# ML estimates for possibly hypothetical materials (not calculations)

compound & space group & functional & estimated band-gap energy [eV] \\
\hline
Gd2NaNbO6 & P21/c & ML-r²SCAN & 4.03 \\
ScZnSe$_{2}$Cl & C2/m, No. 12 & ML-r2SCAN+rVV10 & 1.78 \\
BaCuSe$_{2}$O$_{6}$ & C2/c, No. 15 & ML-r²SCAN & 1.71 \\
RuPd$_{3}$Cr$_{2}$Al$_{6}$Hf$_{12}$ & P4mm, No. 99 & ML-r²SCAN & 0.00 \\
RbLi2CuO2F2 & C2/m & ML-r2SCAN+rVV10 & 1.30 \\
Zn$_{3}$P$_{2}$S$_{8}$ & I$\bar{4}$m2, No. 119 & ML-r²SCAN & 2.62 \\
Mn3N & P21 & ML-r²SCAN & 0.00 \\
ZrMg3N6 & P-1 & ML-r²SCAN & 1.21 \\
BiYBa$_{2}$Se$_{5}$ & Cm, No. 8 & ML-r²SCAN & 1.78 \\
In$_{2}$RhZr$_{2}$ & I$\bar{4}$, No. 82 & ML-r²SCAN & 0.00 \\
BiIn$_{2}$Li$_{2}$P & P4/nmm, No. 129 & ML-r2SCAN+rVV10 & 0.00 \\
Ba9Ca2Mg9Ga6 & P-6c2 & ML-r²SCAN & 0.00 \\